Predictions of a model fitted to DFT for real and hypothetical materials

Calculations on Zr₄Co₇Ga₆ [Im-3m, cubic] with ML-DFT (r2SCAN) yield a formation energy per atom of -0.4 eV/atom.
Calculations on Cs₄LaAg₂BiCl₁₂ [Cmme, orthorhombic] with ML-G0W0 with spin-orbit coupling yield an estimated bandgap of 4.1 eV.